Estimates for ideal, clean interfaces

Pm-3m SrMg(100) on P-6m2 MoP(10-11)
functional: surrogate r2SCAN+rVV10
interface separation energy: 2.58 J/m2

F-43m BeTe(110) on Fm-3m Rb2PbCl6(110)
functional: surrogate r2SCAN+rVV10
interface separation energy: 0.71 J/m2

P42/m PdS(101) on I41/amd ZrSiO4(100)
functional: surrogate r2SCAN+rVV10
interface separation energy: 0.46 J/m2

corundum-type Ga2O3(11−20) covered by K(110)
functional: surrogate r2SCAN+rVV10
remark: this method failed a lab check: a work of adhesion's change between two substrates
work of interfacial separation per unit area: 1.1 J/m2

film of P4/mcc TaTe4(100) on C2/m TaAs2(20-1)
functional: surrogate r2SCAN+rVV10
interface separation energy: 0.64 J/m2

film of I4/mmm NbPd3(001) on R-3m PtCoO2(0001)
functional: surrogate r2SCAN+rVV10
interface separation energy: 6.53 J/m2

Cmc21 WP2(010) on Fddd TiSi2(001)
functional: surrogate r2SCAN+rVV10
interface separation energy: 2 J/m2

film of Cmcm TiSi2(001) on Cmc2_1 Al4CO4(110)
functional: surrogate r2SCAN+rVV10
remark: this method failed a lab check: work of separation
interface separation energy: 0.78 J/m2

I4/m Ti4O5(001) on Pm-3m LaPd3(100)
functional: surrogate r2SCAN+rVV10
interface separation energy: 2.53 J/m2

film of P6/mmm TaB2(0001) on Cmc2_1 Ge2ON2(010)
functional: surrogate r2SCAN+rVV10
remark: this method failed a lab check: work of separation
interface separation energy: 3.84 J/m2